Every entry in this file is a machine-learned estimate of what the listed functional would return, not a calculated or measured result. Some random noise has been added.

For the segregation energy for a single Ta interstitial at the interface of EuSi2 (ThSi2 type) on Si(110) (remark: an idealized interface), the ML-predicted r2SCAN value is -3.38 eV.
For interstitial Ti at the interface that Ge(111) forms with Sn (remark: an idealized interface), the segregation energy (dopant energy at the best interface site minus that inside the semiconductor) expected from ML-predicted r2SCAN is -2.09 eV.
For one Se atom in place of a host Si atom at the ScAs/Si(001) interface (remark: an idealized interface), we find the ML-predicted r2SCAN interfacial segregation energy to be about -1.8 eV.
Entry for Te on a host lattice site at an interface site in the NbCo2Ga (relaxed from COD 1524143)/Si(001) stack (remark: an idealized interface): ML-predicted r2SCAN minimum segregation energy (interface minus semiconductor interior, at the most favourable site) = -1.78 eV.
If ML-predicted r2SCAN is used for the Y2Au/SiGe(110) heterointerface hosting C occupying one Si site (remark: an idealized interface), the resulting bulk-to-interface transfer energy (dopant energy at the best interface site minus that in the semiconductor) is about -0.74 eV.
The bulk-to-interface segregation energy that ML-predicted r2SCAN assigns to the Fe_i defect at the interface of RhGe on Si(001) (remark: an idealized interface) is -2.5 eV.
In the ML-predicted r2SCAN description of Te at a site normally held by Si where NbIr meets SiGe(001) (remark: an idealized interface), the segregation energy per dopant atom is -1.53 eV.
Using ML-predicted r2SCAN, we find that the solute segregation energy (energy with the dopant at its preferred interface site less that with it in the semiconductor) for the C_Ge substitutional defect at the interface between ZrN and Ge(001) (remark: an idealized interface) is 0.0 eV.
The ML-predicted r2SCAN functional places the interfacial segregation energy (energy at the preferred interface site, taking the semiconductor interior as zero) for the Mg/Si(111) heterointerface hosting the W_i defect (remark: an idealized interface) at -1.5 eV.
Applied to interstitial B at the interface that Si(110) forms with Pt3In (remark: an idealized interface), ML-predicted r2SCAN gives the segregation energy (final minus initial energy as the dopant leaves the semiconductor interior for the best interface site) as about -2.95 eV.
Applied to an interface between amorphous Al0.6Nd0.4O1.5 and Si(001) containing interstitial Zn (remark: an idealized interface; a learned potential made the glass), ML-predicted r2SCAN gives the dopant segregation energy (positive if the dopant prefers the semiconductor interior to every interface site) as -0.5 eV.
